Surrogate-model predictions for possibly hypothetical materials (not first-principles results).

## Ta3C2H (P63/mmc)
ML-DFT-r2SCAN results
shear modulus: 164 GPa